A S-on-Br antisite defect in rhombohedral AuSBr in R-3, No. 148 was studied in ML-r²SCAN with HSE06 band edges (remark: further charges may be stable), where its (0/-) thermodynamic transition level above the valence band edge equals 1.3 eV.

Within ML-r²SCAN with HSE06 band edges, a Se-on-Bi antisite defect in monoclinic CsBi4Se7 in C2/m, No. 12 (remark: further charges may be stable) is found to have a (0/-) thermodynamic transition level above the valence band edge of 0.6 eV.

N incorporated on the O sublattice in monoclinic Ca4LaO(BO3)3 in Cm, No. 8 was studied in ML-r²SCAN with HSE06 band edges (remark: further charges may be stable), where its (0/-) thermodynamic transition level above the valence band edge equals 2.6 eV.

Li incorporated on the Sr sublattice in tetragonal Sr4SbAsO in I4mm, No. 107 was studied in ML-r²SCAN+rVV10 with HSE06 band edges (remark: further charges may be stable), where its (0/-) thermodynamic transition level above the valence band edge equals 0.1 eV.

Within ML-DD-RSH-CAM, Bi on Sn's site in Ba3Sn2 in P43212 (remark: further charges may be stable) is found to have a (0/-) thermodynamic transition level above the valence band edge of 0.6 eV.

Within ML-HSE, the O vacancy in orthorhombic Ge2N2O in Cmc21, No. 36 (remark: further charges may be stable) is found to have a (0/-) thermodynamic transition level above the valence band edge of 4.4 eV.

Br incorporated on the O sublattice in triclinic Pr5Si2O8(SeO3)3F in P-1, No. 2 was studied in ML-r²SCAN with HSE06 band edges (remark: further charges may be stable; 4f levels left out), where its (0/-) thermodynamic transition level above the valence band edge equals 3.0 eV.

Within ML-HSE, Co incorporated on the Mg sublattice in monoclinic Mg3Se2S in Cc, No. 9 (remark: further charges may be stable) is found to have a (0/-) thermodynamic transition level above the valence band edge of 3.3 eV.